These calculated values have been blurred a little, so none is exact

[approximate hybrid DFT (HSE06)] alpha-Al2O3 in R-3c, No. 167, Hf-on-Al substitution adjacent to a Hf-on-Al substitution (remark: some electrons of Hf_Al–Hf_Al(-3) may be the host's own): (3-/2-) CTL above the VBM = 7.75 eV
[approximate hybrid DFT (HSE06)] monoclinic HfO2 in P21/c, Sr on Hf's site next to Sr on Hf's site (remark: the host may rearrange around Sr_Hf–Sr_Hf(0); the host may rearrange around Sr_Hf–Sr_Hf(-2)): (2-/0) CTL above the VBM = 1.09 eV
[approximate hybrid DFT (HSE06)] monoclinic ZrO2 in P21/c, No. 14, Ca-on-Zr substitution adjacent to a Mg-on-Zr substitution (remark: the host may rearrange around Ca_Zr–Mg_Zr(-1); the host may rearrange around Ca_Zr–Mg_Zr(-2)): (2-/-) CTL above the VBM = 1.29 eV
[approximate hybrid DFT (HSE06)] monoclinic ZnGaInO4 in P2/m, No. 10, Hf-on-In substitution adjacent to a vacancy on the Zn sublattice, ordered alloy structure (remark: the host may rearrange around Hf_In–v_Zn(+1)): (-/+) CTL above the VBM = 0.79 eV
[approximate hybrid DFT (HSE06)] wurtzite GaN in P63mc, No. 186, P-on-N substitution adjacent to the N self-interstitial: (-/0) CTL above the VBM = 2.78 eV